The (20-21) surface of SrCu2Ga3 (space group P6/mmm) was studied in ML-DFT (r2SCAN), where its surface energy σ equals 0.91 J/m2.
The (010) surface of MgZnGa (space group Pnma) was studied in ML-DFT (r2SCAN), where its surface energy σ equals 0.95 J/m2.
Within ML-r2SCAN+rVV10, the Au2Sn4Y3(111) surface (space group C2/m) is found to have a surface energy σ of 0.97 J/m2.
the In3Se8Ti3(01-12) surface (space group R-3m) was studied in ML-r2SCAN+rVV10, where its surface energy σ equals 0.40 J/m2.
the O18Ra6TeW3(010) surface (space group Cmc21) was studied in ML-DFT (r2SCAN), where its surface energy σ equals 0.49 J/m2.
The (11-1) surface of Al2Se3 (space group P21/m) was studied in ML-r2SCAN+rVV10, where its surface energy σ equals 0.32 J/m2.
Within ML-DFT (r2SCAN), the (11-23) surface of CoPd3S (space group R-3c) is found to have a surface energy σ of 1.04 J/m2.
The (301) surface of BaLa2ZnTe4S (space group I4/mcm) was studied in ML-r2SCAN+rVV10, where its surface energy σ equals 0.63 J/m2.
Within ML-DFT (r2SCAN), the Al4ScTc(102) surface (space group I4/mcm) is found to have a surface energy σ of 1.56 J/m2.
the Nb5Ni18TiZn15(102) surface (space group I4mm) was studied in ML-DFT (r2SCAN), where its surface energy σ equals 1.93 J/m2.
Within ML-DFT (r2SCAN), the (100) surface of GdYO2Cl2 (space group P4mm) is found to have a surface energy σ of 0.81 J/m2.
the B2BaNiOs(100) surface (space group P-1) was studied in ML-DFT (r2SCAN), where its surface energy σ equals 1.07 J/m2.
the Mo4Si3V(310) surface (space group I4/mcm) was studied in ML-DFT (r2SCAN), where its surface energy σ equals 2.63 J/m2.
Within ML-DFT (r2SCAN), the AgIrO2(100) surface (space group P21/m) is found to have a surface energy σ of 1.03 J/m2.
the BeMgTe2(010) surface (space group Pna21) was studied in ML-DFT (r2SCAN), where its surface energy σ equals 0.34 J/m2.
Within ML-r2SCAN+rVV10, the O11Ra3Se4(01-1) surface (space group P-1) is found to have a surface energy σ of 0.40 J/m2.